Estimates for ideal, clean interfaces

1. hexagonal MnAs(10-11) covered by cubic TaN(100): estimated r2SCAN+rVV10 interface separation energy 1.82 J m-2
2. hexagonal Ta2AlC(0001) covered by rhombohedral PtTe(0001): estimated r2SCAN+rVV10 interface separation energy 2.34 J m-2
3. cubic HfPdSn(100) covered by fcc Cu(110): estimated r2SCAN+rVV10 (remark: this method failed a lab check: work of separation) interface separation energy 2.82 J m-2
4. cubic GaP(100) covered by L12 Ni3Si(100): estimated r2SCAN+rVV10 (remark: this method failed a lab check: work of separation) interface separation energy 3.77 J m-2